Calculated results with some random noise added

InGaZnO4 (#10), Ga vacancy paired with a Mg dopant on a Zn site, an ordered alloy / approximate HSE06 (remark: the host may rearrange around Mg_Zn–v_Ga(0); the host may rearrange around v_Ga(0); v_Ga can rearrange into a lower defect) / binding energy ((Mg_Zn–V_Ga)^{0} formed from Mg_Zn^{0} + V_Ga^{0}, positive = bound): 0.5 eV
BN (P63/mmc), In migration by the interstitial mechanism, hexagonal, charge +1 / approximate r²SCAN / migration barrier in the (0 0 1) plane: 0.55 eV
β-Ga2O3, S dopant on an O site paired with a S dopant on an O site / approximate HSE06 / binding energy ((S_O–S_O)^{0} formed from S_O^{0} + S_O^{0}, positive = bound): 0.21 eV
rutile TiO2, vacancy-mediated Sc diffusion on the Ti sublattice, net charge -5 / approximate r²SCAN (remark: The guest and the vacancy have formal charges of one sign, so they may repel, and be kept together only by the definition) / E_mig for 3D diffusion: 1.83 eV
wurtzite GaN (P63mc), Al on Ga's site next to C on Ga's site / approximate HSE06 / binding energy (neutral defects, positive = bound): 0.17 eV
orthorhombic Si2N2O, migration of the Ni interstitial, net charge 0 / approximate r²SCAN / migration energy along [0 0 1]: 0.28 eV
ordered zincblende In0.5Ga0.5As, migration of the Na interstitial, singly positive / approximate HSE06 / migration barrier in the (0 0 1) plane: 0.98 eV
HfO2 (Pca21), C on O's site next to Si on Hf's site / approximate HSE06 / binding energy ((C_O–Si_Hf)^{2-} formed from C_O^{2-} + Si_Hf^{0}, positive = bound): 0.86 eV
w-AlN, N interstitial paired with a N interstitial / approximate HSE06 / (0/1-) level relative to the valence band maximum: 3.56 eV
rocksalt MgO, migration of the Cl interstitial, singly positive / approximate r²SCAN / E_mig for 3D diffusion: 2.28 eV
rhombohedral LaAlO3, migration of the vanadium interstitial, doubly positive, unpaired electrons: 3 / approximate r²SCAN / migration energy along [1 2 -1]: 0.62 eV
ordered Hf0.5Zr0.5O2 (#7), W dopant on a Hf site paired with an Al dopant on a Zr site, an ordered alloy / approximate HSE06 / binding energy ((Al_Zr–W_Hf)^{1-} formed from Al_Zr^{1-} + W_Hf^{0}, positive = bound): 0.17 eV
diamond cubic Si (Fd-3m), Al on Si's site next to Se on Si's site / approximate HSE06 / (1+/0) level's depth below the conduction band minimum: 0.17 eV
monoclinic ZrO2, Si dopant on a Zr site paired with a N dopant on an O site / approximate HSE06 / binding energy ((N_O–Si_Zr)^{2+} formed from N_O^{2+} + Si_Zr^{0}, positive = bound): 1.56 eV
α-CaF2, F interstitial paired with an O dopant on a F site / approximate HSE06 / binding energy (neutral defects, positive = bound): 2.21 eV
3C-SiC, vacancy-mediated N diffusion on the Si sublattice, singly negative, unpaired electrons: 2 / approximate r²SCAN / E_mig for 3D diffusion: 6.01 eV
low quartz (SiO2), P dopant on a Si site paired with a F dopant on an O site / approximate HSE06 / binding energy ((F_O–P_Si)^{0} formed from F_O^{1-} + P_Si^{1+}, positive = bound): 3.16 eV
hexagonal La2O3, Sr dopant on a La site paired with a Si dopant on a La site / approximate HSE06 / binding energy ((Si_La–Sr_La)^{2-} formed from Si_La^{1-} + Sr_La^{1-}, positive = bound): 0.31 eV
zincblende Si0.5Ge0.5, Sn dopant on a Ge site paired with a P dopant on a Ge site, an ordered alloy / approximate HSE06 (remark: P_Ge–Sn_Ge(+1) can rearrange into a lower defect; Sn_Ge(0) can rearrange into a lower defect) / binding energy ((P_Ge–Sn_Ge)^{1+} formed from P_Ge^{1+} + Sn_Ge^{0}, positive = bound): 0.36 eV
wurtzite ZnO (#186), Li dopant on a Zn site / approximate HSE06 (remark: a level of Li_Zn(0) may be missing; Li_Zn probably holds its hole too weakly here) / (0/1-) level relative to the valence band maximum: -0.29 eV
cubic Sc2O3 (#206), N dopant on an O site paired with a Mg dopant on a Sc site / approximate HSE06 (remark: Mg_Sc–N_O(+4) can rearrange into a lower defect; the host may rearrange around Mg_Sc–N_O(+4)) / (4+/3+) level relative to the valence band maximum: 0.5 eV
rutile GeO2 (#136), interstitial H paired with a Ge vacancy / approximate HSE06 (remark: v_Ge–H_i can rearrange into a lower defect; v_Ge can rearrange into a lower defect) / binding energy (E_F = E_v + E_g/2, positive = bound): 3.45 eV
bixbyite In2O3 (#206), Si dopant on an In site paired with a Mo dopant on an In site / approximate HSE06 / binding energy ((Mo_In–Si_In)^{2+} formed from Mo_In^{1+} + Si_In^{1+}, positive = bound): 0.09 eV
diamond-cubic Ge (#227), B–vacancy pair / approximate HSE06 / binding energy (E_F = E_v + E_g/2, positive = bound): -0.38 eV
rhombohedral YOF, migration of the Au interstitial, singly negative / approximate r²SCAN (remark: In r2SCAN a form with the displaced host atom further from the guest, or the host further rearranged, lies up to 0.4 eV below the lowest compact form) / migration barrier in the (0 0 1) plane: 0.56 eV
ZnTe (F-43m), Al migration by the interstitial mechanism, zinc-blende, charge +3 / approximate HSE06 (remark: In r2SCAN a form with the displaced host atom further from the guest, or the host further rearranged, lies up to 0.5 eV below the lowest compact form) / E_mig for 3D diffusion: 1.35 eV
β-Si3N4 (P63/m), Hf on Si's site next to Si on N's site / approximate HSE06 / binding energy ((Hf_Si–Si_N)^{0} formed from Hf_Si^{0} + Si_N^{0}, positive = bound): 0.78 eV
ZrSiO4 (I41/amd), F on O's site next to a vacancy of Si / approximate HSE06 (remark: F_O–v_Si can rearrange into a lower defect) / (0/3-) level relative to the valence band maximum: 2.16 eV
theta-Al2O3, O vacancy paired with a Si dopant on an Al site / approximate HSE06 (remark: Si_Al–v_O(-4) can rearrange into a lower defect; some electrons of Si_Al–v_O(-4) may be the host's own; Si_Al–v_O(-4) may not be converged) / (1-/4-) level relative to the valence band maximum: 6.45 eV
Cu2O (Pn-3m), Ga migration by the interstitial mechanism, cuprite, charge +1 / approximate r²SCAN / E_mig for 3D diffusion: 0.37 eV
wurtzite BeO, migration of the W interstitial, doubly positive, unpaired electrons: 2 / approximate HSE06 / migration barrier in the (0 0 1) plane: 1.1 eV
rutile SnO2, O vacancy paired with a Ta dopant on a Sn site / approximate HSE06 / binding energy (p-type limit, E_F = E_v, positive = bound): -0.77 eV